{"compound": "Zr2PtIr", "space_group": "P4mm", "method": "ML-r2SCAN", "free-carrier plasma energy without interband screening [eV]": 4.5}